Within ML-HSE06 with spin-orbit coupling, Ba3N6Te2 in C2/m is found to have an estimated energy band gap of 1.9 eV.